Estimated by a model fitted to DFT

When Pt₂B(0001) on a Mg₄Nb₂O₉(0001) substrate is calculated with ML-r2SCAN+rVV10 (remark: this method failed a lab check: work of separation), the work of separation is 1 J/m².
When Hf₃Si₂(100) on a Fe₂B(001) substrate is calculated with ML-r2SCAN+rVV10, the work of separation is 4.26 J/m².
We ran ML-r2SCAN+rVV10 on Sc₂Te₃(001) on a PtAs₂(110) substrate and found that its work of separation is 1.07 J/m².
When Mg(0001) on ZrSiO4(101) (zircon structure) is calculated with ML-r2SCAN+rVV10 (remark: this method failed a lab check: a work of adhesion's change between two substrates), the work of separation is 1.28 J/m².